## Fr2NaUCl6 (Fm-3m)
ML-r2SCAN+U+rVV10 results
electron effective mass: 1.63 electron masses

## GdTa7O19 (P-6c2)
ML-r2SCAN results
formation energy: -3.20 eV per atom

## film of hexagonal Dy(0001) on β-Lu2Si2O7(110)
ML-r2SCAN+rVV10 results
remark: this method failed a lab check
work of separation: 1.54 J/m²

## a-Hf0.47Sn0.34In0.1Ge0.09O1.95
ML-r2SCAN+rVV10 results
remark: a learned potential made the glass
Young's modulus: 130 GPa

## a-S0.75Te0.15Ga0.1
ML-r2SCAN+rVV10 results
remark: a learned potential made the glass
density: 3.07 g/cm³

## LaRh on amorphous Al2O3
ML-r2SCAN results
remark: a learned potential made the glass; this method failed a lab check
effective work function: 3.40 eV

## zinc-blende AgBr
ML-r2SCAN results
electronic permittivity by r2SCAN: 4.01

## largely disordered Cd electrode on a-ZrO2, interfacial oxygen 4.5 nm⁻²
ML-r2SCAN results
remark: a learned potential made the glass; this method failed a lab check
effective work function: 4.80 eV